According to ML-DFT (r2SCAN), a neutral Se vacancy (VSe) in monoclinic Te3Se [C2/m, no. 12] (selenium-rich environment) has a formation enthalpy of 0.3 eV.
At the ML-r²SCAN+rVV10 level, amorphous S4Te75Sn21 (remark: a learned potential made the glass) shows a per-atom formation energy of 0.0 eV per atom.
According to ML-r²SCAN+rVV10 with HSE06 band edges, single-layer SnSe2 on a Td-MoTe2 electrode (remark: this method failed a lab check) has an Ec − EF at the interface of 0.2 eV.
At the ML-r²SCAN+U level, orthorhombic CsVO(PO4) [P212121, no. 19] shows a compression modulus of 28 GPa.
According to ML-r²SCAN+rVV10 with HSE06 band edges, an α-CaF2(111)/tetragonal Sm2O2Te(101) stack (remark: 4f levels left out) has a VBO (CaF2 − Sm2O2Te) of -6.3 eV.
According to ML-r²SCAN with HSE06 band edges, the Zn self-interstitial (Zn_i) in orthorhombic Nd2Dy4Zn3S4O8 [Fdd2, no. 43] (at the allowed chemical potentials that minimize its formation energy) (remark: further charges may be stable) has a defect formation energy with EF halfway between the VBM and CBM of 2.1 eV.
At the ML-DFT (r2SCAN) level, V5CTe4 [P-6m2] shows a modulus of rigidity (G) of 52 GPa.
According to ML-HSE06 on a learned potential's paths, Ba migration by the interstitial mechanism in Ba2Sn [Fm-3m] (charge: 2, path: the easiest) has an activation barrier for hopping of 0.4 eV.
According to ML-r²SCAN with HSE06 band edges, Si vacancy in SiSn7O16 [Immm] (remark: further charges may be stable) has a (+/0) charge transition level above the VBM of 1.1 eV.
According to ML-DFT (r2SCAN), a (111)-oriented tetragonal Fe2Sb surface [P4/nmm, no. 129] has a ΔE_H* (r2SCAN) of -0.6 eV.
At the ML-r²SCAN with HSE06 band edges level, VRh3 deposited on GaAs(110) (remark: this method failed a lab check) shows an Ec − EF at the interface of 0.6 eV.
At the ML-DFT (r2SCAN) level, Ca3Mg3Tl4Pb2S12 [Cc] (remark: without LO-TO splitting) shows a top zone-centre optical mode of 366 cm^-1.
At the ML-r²SCAN with hybrid band edges level, Sn0.5Nb0.5O1.93N0.21 in contact with InSb (remark: a learned potential made the glass; this method failed a lab check) shows a conduction band discontinuity (barrier for electrons) of 1.6 eV.
According to ML-r²SCAN+rVV10, TiGePb3Se8 [P1] has an estimated E_gap of 0.8 eV.
According to ML-r²SCAN+rVV10 with HSE06 band edges, a cubic SrF2(111)/rhombohedral IrF3(01-12) stack has a VBO (SrF2 − IrF3) of -3.2 eV.
At the ML-DFT (r2SCAN) level, a (021)-oriented monoclinic MgTi12Al2Ga3C6 surface [Pm, no. 6] shows a surface energy σ of 2.0 J/m2.
At the ML-DFT (r2SCAN) level, orthorhombic Sr6WSn3N2 [Cmmm, no. 65] shows a compression modulus of 45 GPa.
At the ML-hybrid DFT (HSE06) level, orthorhombic zirconium magnesium molybdate [Pna21, no. 33] shows an estimated E_gap of 5.0 eV.
According to ML-r²SCAN+rVV10, a (001)-oriented orthorhombic Sr3SnH2 surface [Cmcm, no. 63] has an ionisation energy of 2.9 eV.
According to ML-HSE06 on a learned potential's paths, migration of the Ra vacancy in monoclinic RaCa2O(PO4)2 [C2, no. 5] (ion charge: 2, path: the easiest) has an activation barrier for hopping of 1.4 eV.
According to ML-hybrid DFT (HSE06), triclinic Cs2Mg2Ti3Al2O12 [P-1, no. 2] has an ion-clamped dielectric constant of 2.9.
At the ML-r²SCAN+rVV10 level, a (151)-oriented orthorhombic LaNiGe2 surface [Cmcm, no. 63] shows a work function φ of 3.8 eV.
At the ML-HSE06+SOC level, a Ga0.25Al0.75As/Ge heterostructure, pseudomorphic on GaAs(001) (remark: this method failed a lab check) shows a VBO (Al0.75Ga0.25As − Ge) of -1.1 eV.
According to ML-DFT (r2SCAN), a neutral Al vacancy (VAl) in triclinic AgGa4Al4 [P-1, no. 2] (aluminum-rich environment) has a formation enthalpy of 0.2 eV.